Estimated by a model fitted to DFT

With ML-predicted HSE06, we obtain for Be on Hf's site next to Sc on Hf's site in monoclinic HfO2 in P21/c a binding energy at E_F = mid-gap of -0.24 eV.
With ML-estimated HSE06, we obtain for a nearest-neighbor pair of Ti on the In site and S in place of one O atom in bixbyite In2O3 (remark: shallow levels aren't counted) a transition level above valence band (+3/+1) of 1.35 eV.
Calculations on Ba on Ga's site next to Sn on Ga's site in zinc-blende GaAs in F-43m with ML-estimated HSE06 yield a charge-neutral pair binding energy of 1.31 eV.
Calculations on substitutional As on the Ti site paired with Si occupying one Ti site at nearest-neighbour distance in anatase TiO2 in I41/amd with ML-HSE06 yield an energy gain upon As_Ti(+1) + Si_Ti(0) → As_Ti–Si_Ti(+1) of 0.25 eV.
Calculations on Li at a site normally held by Ga and an extra Na atom between lattice sites on neighbouring sites in wurtzite GaN in P63mc with estimated HSE06 (remark: shallow levels aren't counted) yield a +1/0 level below the conduction band minimum of 3.1 eV.
With ML-HSE06, we obtain for Y at a C site next to an extra, interstitial Fe atom in 4H-SiC in P63mc an equilibrium binding energy at mid-gap of 1.2 eV.
With ML-r2SCAN, we obtain for migration of interstitial bromine in Y3Al5O12 in Ia-3d (garnet, charge +1) a hopping barrier for long-range diffusion of 0.72 eV.
Calculations on the first-neighbour pair formed by the Fe_Al substitutional defect and a single C atom replacing N in 2H-AlN with ML-estimated HSE06 yield a binding energy for all-neutral constituents of 0.88 eV.
With ML-HSE06, we obtain for Be substituting for Zn next to C on the Te site in ZnTe in F-43m a E_B (neutral) of 0 eV.
With estimated HSE06, we obtain for Cu at a site normally held by Hf and the O vacancy side by side in HfZrO4 in Pc (an ordered alloy) (remark: shallow levels aren't counted) a ε(+1/0) referenced to the valence band edge of 1.44 eV.
Calculations on the 1NN complex of the N-on-O substitution with C at a site normally held by O in hexagonal La2O3 with surrogate HSE06 (remark: shallow levels aren't counted) yield a +7/+5 thermodynamic level below the CBM of 4.36 eV.
Calculations on Sc_Ca–V_Ca pair, q = -1 in CaF2 (fluorite-type) with ML-r2SCAN yield a rate-limiting migration barrier of 2.55 eV.
With estimated HSE06, we obtain for interstitial F beside N replacing an As atom in CuAu-I ordered InGaAs2 in P-4m2 (an ordered alloy) a binding energy with the Fermi level at the conduction band's bottom of 0.31 eV.
With ML-predicted HSE06, we obtain for the Ta-on-Zr substitution next to substitutional Zn on the Zr site in monoclinic ZrO2 in P21/c a binding energy of the pair in charge state -1 of 0.58 eV.
With ML-predicted HSE06, we obtain for diffusing Pd interstitials [+2] in BAs in F-43m (zinc-blende) a diffusion barrier of 1.61 eV.
With ML-estimated HSE06, we obtain for a nearest-neighbor pair of scandium on the magnesium site and gallium replacing a magnesium atom in rock-salt MgO (remark: shallow levels aren't counted) a ε(+2/0) − E_V of 5.14 eV.
Calculations on an extra Cr atom between lattice sites in the first coordination shell of the Mg_Si substitutional defect in α-quartz SiO2 in P3221 with estimated HSE06 (remark: shallow levels aren't counted) yield a +1/0 level relative to the VBM of 2.85 eV.
With estimated r2SCAN, we obtain for P migration by the vacancy mechanism in TiN in Fm-3m (rock-salt, on N's site, paired with a vacancy of N) a rate-limiting migration barrier of 4.05 eV.
Calculations on the V_In-Cr_i pair in crystalline InGaZnO4, with Ga and Zn ordered in rows with estimated HSE06 yield a binding energy when E_F lies at the valence band's top of 3.64 eV.
Calculations on P on Sb's site next to a vacancy of Ga in zinc-blende GaSb with estimated HSE06 yield a pair binding energy (P_Sb(0) + v_Ga(-1) → P_Sb–v_Ga(-1)) of 0.15 eV.
Calculations on interstitial Ti diffusion in ZnSe in F-43m (zinc-blende, charge +1) with ML-HSE06 yield a long-range migration barrier of 1.31 eV.
With ML-HSE06, we obtain for Be at a Si site paired with interstitial Be in beta-Si3N4 in P63/m a binding energy (positive if they attract) (Be_Si(-2) + Be_i(0) → Be_Si–Be_i(-2)) of 0.67 eV.
With surrogate HSE06, we obtain for Ta on Sn's site next to interstitial Be in rutile SnO2 in P42/mnm a binding energy at E_F = the conduction band's bottom of -0.47 eV.
Calculations on a nearest-neighbor pair of Te substituting for O and As replacing an O atom in bixbyite Y2O3 with ML-HSE06 yield a stabilization energy of the pair in As_O(+3) + Te_O(0) → As_O–Te_O(+3) of 1.83 eV.